# Approximate values from a learned model for materials that may not exist

crystal & space group & system & theory & remark & result \\
\hline
Cl18 Fr1 Hf3 Pb3 W1 & Cc, #9 & - & ML-r²SCAN+U & - & hole effective mass m_h* 14.1 m_e \\
Co2 Hf3 Si3 & Cmcm, #63 & neutral missing Hf atom, Hf-rich conditions & ML-r2SCAN & - & E_form 3.78 eV \\
Cu5 Ga2 La1 & Immm, #71 & - & ML-r2SCAN & - & estimated energy band gap 0.00 eV \\
Ba2 In1 Se5 Y1 & Cmc2_1, #36 & (001)-oriented surface & ML-r²SCAN+rVV10 & - & E_vac − E_VBM 5.14 eV \\
C10H15AuClOP & P-1, #2 & - & ML-r²SCAN+rVV10 & - & hole effective mass m_h* 7.2 m_e \\
Al1 Ru4 Ti3 & I4/mmm, #139 & - & ML-r2SCAN & - & K_0 229 GPa \\
Ti2MoRu & P4/mmm & - & ML-r2SCAN & - & ΔE_f -0.44 eV atom⁻¹ \\
Ge2 O7 V2 & C2/m, #12 & Ge diffusion via vacancies, ion charge: 2, path: the easiest & ML-r²SCAN+U on a learned potential's paths & - & migration energy 1.55 eV \\
film of hexagonal ZrB2(10-11) on orthorhombic InGaN2(010) [wurtzite (10-10)] & - & - & ML-r²SCAN+rVV10 & this method failed a lab check & W_sep 2.70 J m⁻² \\
Cd1 F4 Na1 Rb1 & P1, #1 & - & ML-r2SCAN & - & CBM effective mass 0.58 m_e \\
a-B0.9Y0.1O1.09N0.27 gate dielectric on 4H-SiC & - & - & ML-r²SCAN with hybrid band edges & a learned potential made the glass; this method failed a lab check & conduction band offset (CBO, B0.9Y0.1O1.09N0.27 relative to 4H-SiC) 2.87 eV \\
Cu2 In2 N9 Sc1 Si2 Ti2 & Cc, #9 & (13-1)-oriented surface & ML-r2SCAN & - & surface energy γ 1.61 J m⁻² \\